Surrogate-model predictions

Ir3Ge7(100) with a Pt(100) overlayer by ML-r2SCAN+rVV10 -> work of separation 3.9 J/m²